Surrogate-model predictions

Compound & Method & Remark & Interfacial work of separation [J/m²] \\
\hline
I4/mcm TiSb2(112) on F-43m NiMnSb(111) & ML-predicted r²SCAN+rVV10 & - & 2.36 \\
body-centered cubic Ta(110)/hexagonal NbN(10$\bar{1}$1) & ML-predicted r²SCAN+rVV10 & - & 4.6 \\
matlockite-type LaOBr(001) with a Pb(001) overlayer & ML-predicted r²SCAN+rVV10 & this method failed a lab check: a work of adhesion's change between two substrates & 0.28 \\
hexagonal ZnO(10$\bar{1}$0)/cubic LaN(100) & ML-predicted r²SCAN+rVV10 & - & 1.51 \\
delafossite PtCoO$_{2}$(0001)/trigonal IrGe$_{4}$(0001) & ML-predicted r²SCAN+rVV10 & - & 4.61 \\
tetragonal BaAu$_{2}$O$_{4}$(112)/cubic LiBr(110) & ML-predicted r²SCAN+rVV10 & - & 1.14 \\
orthorhombic Ag$_{3}$AsS$_{4}$(010)/scheelite-type CaWO$_{4}$(112) & ML-predicted r²SCAN+rVV10 & - & 0.52 \\
orthorhombic Au$_{2}$O$_{3}$(100)/rhombohedral KLaO$_{2}$(0001) & ML-predicted r²SCAN+rVV10 & - & 1.46 \\
tetragonal CuAl$_{2}$(101)/rhombohedral SnSb$_{2}$Te$_{4}$(0001) & ML-predicted r²SCAN+rVV10 & this method failed a lab check: work of separation & 0.69 \\
tetragonal Nb$_{3}$B$_{2}$(111)/orthorhombic Ni$_{2}$Si(101) & ML-predicted r²SCAN+rVV10 & - & 4.52 \\
hexagonal PtSn(10$\bar{1}$0)/tetragonal Sr$_{2}$TiO$_{4}$(110) & ML-predicted r²SCAN+rVV10 & this method failed a lab check: work of separation & 0.73 \\
tetragonal Ti$_{4}$O$_{5}$(100)/orthorhombic Nb$_{5}$B$_{6}$(010) & ML-predicted r²SCAN+rVV10 & - & 3.18 \\